# Machine-learning estimates for real and hypothetical materials

Formula & Symmetry & System & Method & Result \\
\hline
B16SbAs8P7 & I-4 & (110) surface & an ML model of the study of adsorption in HSE06 (starting from r2SCAN's structures) & HSE06-calculated hydrogen adsorption energy ΔE_H -0.55 eV \\
Mg$_8$AgSn$_2$(5 1 $\bar{1}$) & C2/m & - & ML-BEEF-vdW, on RPBE's structures & S adsorption energy (BEEF-vdW) -2.03 eV \\